Ag2BiInS4 (P21/c, monoclinic)
functional: ML-r2SCAN
r2SCAN gap without the coupling: 1.1 eV